Crystal; Symmetry; System; Theory; Remark; Result
interface between PdSn4 and InGaAs2(110); -; -; ML-r2SCAN meta-GGA; -; interface energy 0.54 J/m²
Mg2TiO3F2; P4/nmm; Ti vacancy; ML-r²SCAN with HSE06 band edges; further charges may be stable; transition level above valence band (0/-1) 1.93 eV
BaSn(PO4)2; C2/m; -; ML-r2SCAN meta-GGA; -; mean lattice thermal conductivity with one isotope of each element at 300 K by the Boltzmann equation in r2SCAN 2.09 W/(m K)
amorphous Al71In20Nb9 oxide; -; -; ML-r2SCAN meta-GGA; a learned potential made the glass; static dielectric constant 11.3